A fitted model's guesses (not calculations):

Formula, Method, Remark, Estimated electronic gap counting tail states [eV]
Si0.93Sc0.04Ta0.03O1.426N0.379 glass, ML-hybrid DFT (HSE06), a learned potential made the glass, 4.32